# Learned estimates of DFT results for real and hypothetical materials (not calculations)

[ML-r2SCAN+D3] SbTe glass (atomic ratio Sb:Te = 41:59) (remark: a learned potential made the glass): estimated gap without tail states = 0.94 eV
[ML-r²SCAN] crystalline Zr3WN4 on amorphous Al2O3 with 2 O/nm² between them (remark: a learned potential made the glass): unrelaxed work of separation = 3.68 J/m²